Surrogate-model predictions

When LaSeF(10-12) with an YGa2(10-11) overlayer is calculated with ML-estimated r2SCAN+rVV10 (remark: this method failed a lab check: work of separation), the interface separation energy is 1.36 J m⁻².
When SrTiO3(110) with an InGaN2(100) [wurtzite (11-20)] overlayer is calculated with ML-estimated r2SCAN+rVV10, the interface separation energy is 1.55 J m⁻².
When Tm(10-11) with a Ho(10-10) overlayer is calculated with ML-estimated r2SCAN+rVV10, the interface separation energy is 2.31 J m⁻².
When NbBO4(110) with a B2O3(01-11) overlayer is calculated with ML-estimated r2SCAN+rVV10, the interface separation energy is 0.39 J m⁻².